Ag₄IrSn₄Sr₆(0 0 1) (I4/mmm) was studied in ML-DFT (r2SCAN), where its E_vac − E_F equals 2.77 eV.